Properties predicted by machine learning for materials that may not exist (not first-principles results):

When Cr8FeCo2MnS16 (space group R3m) is calculated with ML-r2SCAN meta-GGA, the distance to the next conduction band of its spin is 0.0 eV.
When ZrScVO6 (space group I-42d) is calculated with ML-r2SCAN+U, the distance to the next conduction band of its spin is 0.1 eV.
We ran ML-r2SCAN+rVV10 on ThNiRb2Te4 (space group P2/m) and found that its distance to the next conduction band of its spin is 0.1 eV.
We ran ML-r2SCAN meta-GGA on GdBi2O4I (space group P4/mmm) and found that its distance to the next conduction band of its spin is 1.4 eV.
We ran ML-r2SCAN+U on FeLi2F4 (space group I4/m) and found that its distance to the next conduction band of its spin is 0.1 eV.
We ran ML-r2SCAN+U on U2LaO7 (space group P21/m) and found that its distance to the next conduction band of its spin is 0.0 eV.
We ran ML-r2SCAN meta-GGA on Np2MgO6 (space group P42/mnm) and found that its distance to the next conduction band of its spin is 0.0 eV.
When CuCaBaF6 (space group P-31c) is calculated with ML-r2SCAN meta-GGA, the distance to the next conduction band of its spin is 0.0 eV.
When NiSb2O6 (space group P-31m) is calculated with ML-r2SCAN meta-GGA, the distance to the next conduction band of its spin is 1.5 eV.
We ran ML-r2SCAN+rVV10 on Pt3F12CuN2O9S (space group P-1) and found that its distance to the next conduction band of its spin is 0.1 eV.
We ran ML-r2SCAN+U on LaAcCr2F8 (space group I-4m2) and found that its distance to the next conduction band of its spin is 0.3 eV.
When NiMgK2F6 (space group P21/c) is calculated with ML-r2SCAN+U, the distance to the next conduction band of its spin is 0.0 eV.
When Cr2Pu2Ba4Te2O7 (space group P-1) is calculated with ML-r2SCAN meta-GGA, the distance to the next conduction band of its spin is 0.0 eV.
We ran ML-r2SCAN meta-GGA on HfGaCuSe3 (space group Cmcm) and found that its distance to the next conduction band of its spin is 0.0 eV.
When K3PuPbCl9 (space group Fm-3m) is calculated with ML-r2SCAN+rVV10, the distance to the next conduction band of its spin is 0.2 eV.
When Cr2S2ICl (space group C2/m) is calculated with ML-r2SCAN+rVV10, the distance to the next conduction band of its spin is 0.1 eV.